Formula & Space group & Method & Abbe number V$_d$ \\
\hline
CsNaO & Cmce & ML-r2SCAN+rVV10 shifted to the HSE06 gap & 16.5 \\
Si$_3$H$_{30}$C$_9$BrF$_2$ & P2$_1$/m & ML-r2SCAN+rVV10 shifted to the HSE06 gap & 59.0 \\
MnIn$_2$TeO$_8$ & C2/m & ML-r2SCAN+U shifted to the HSE06 gap & 15.7 \\
C$_8$H$_{10}$Cl$_3$AsTi & P$\bar{1}$ & ML-r2SCAN+rVV10 shifted to the HSE06 gap & 12.6 \\
Hf$_9$H$_9$F$_3$N$_2$O$_3$Po & P2$_1$ & ML-r2SCAN+rVV10 shifted to the HSE06 gap & 8.3 \\
KLiGeF6 & Pnma & ML-r2SCAN shifted to the HSE06 gap & 115 \\
La$_2$O$_3$ & R$\bar{3}$c & ML-r2SCAN with independent particles and HSE06's gap & 36.9 \\
Ba$_2$LaPaO$_6$ & P2$_1$/c & ML-r2SCAN shifted to the HSE06 gap & 43.7 \\
Li$_2$CoP$_2$O$_7$ & P2$_1$ & ML-r2SCAN+U shifted to the HSE06 gap & 70 \\
ZnTiO$_3$ & I4$_1$/a & ML-r2SCAN+U shifted to the HSE06 gap & 25.5 \\
Si$_{15}$H$_{14}$Br$_2$N$_2$O$_3$ & P$\bar{1}$ & ML-r2SCAN+rVV10 shifted to the HSE06 gap & 11.7 \\
Lu2ZrO5 & P21/c & ML-r2SCAN shifted to the HSE06 gap & 43.5 \\
B$_2$GeF$_6$ & P$\bar{3}$m1 & ML-r2SCAN shifted to the HSE06 gap & 36.8 \\
ZnMn(SO$_3$)F$_2$ & P6$_3$/m & ML-r2SCAN+U shifted to the HSE06 gap & 60.3 \\
Ba$_2$InRuO$_6$ & P$\bar{3}$m1 & ML-r2SCAN shifted to the HSE06 gap & 10.6 \\
Li2PbHgF8 & C2/m & ML-r2SCAN shifted to the HSE06 gap & 35.8 \\
S$_{10}$Ca$_{10}$Cl$_6$O & P$\bar{1}$ & ML-r2SCAN+rVV10 shifted to the HSE06 gap & 23.6 \\
Gd4Si3S12 & P21/c & ML-r2SCAN shifted to the HSE06 gap & 17.3 \\
KLi$_4$NbO$_5$ & P$\bar{1}$ & ML-r2SCAN shifted to the HSE06 gap+SOC & 35.7 \\
ZnAl$_2$GeN$_4$ & I$\bar{4}$2m & ML-r2SCAN shifted to the HSE06 gap & 34.0 \\
monoclinic AcBiCs₂S₄ & P2/m, No. 10 & ML-r2SCAN+rVV10 shifted to the HSE06 gap & 9.9 \\
Y$_2$VO$_4$(SbO$_4$) & I$\bar{4}$m2 & ML-r2SCAN shifted to the HSE06 gap & 31.8 \\
ordered Ba$_{0.5}$Sr$_{0.5}$Mn$_4$Bi$_2$O$_{12}$ & P2/m & ML-r2SCAN shifted to the HSE06 gap & 10.3 \\
LaCdO$_2$Br & P2$_1$/m & ML-r2SCAN+rVV10 shifted to the HSE06 gap & 29.6 \\
CuCrO$_4$ & C2/c & ML-r2SCAN shifted to the HSE06 gap & 11.2 \\
Cs$_4$Ce$_3$ScS$_8$ & R$\bar{3}$m & ML-r2SCAN+rVV10 shifted to the HSE06 gap & 19.5 \\
RbY$_2$F$_7$ & P2$_1$/c & ML-r2SCAN+rVV10 shifted to the HSE06 gap & 98 \\
FrPbSbCl$_6$ & P312 & ML-r2SCAN shifted to the HSE06 gap+SOC & 14.8 \\
Rb$_2$AgAlCl$_6$ & P2$_1$2$_1$2$_1$ & ML-r2SCAN+rVV10 with independent particles and HSE06's gap & 49.4 \\
La$_4$O$_4$P$_3$ & Amm2 & ML-r2SCAN shifted to the HSE06 gap & 8.5 \\
N$_{20}$H$_{10}$F$_8$O$_4$ & P$\bar{1}$ & ML-r2SCAN+rVV10 shifted to the HSE06 gap & 19.8 \\
Na$_2$AgRhBr$_6$ & P$\bar{3}$m1 & ML-r2SCAN+rVV10 shifted to the HSE06 gap & 10.1 \\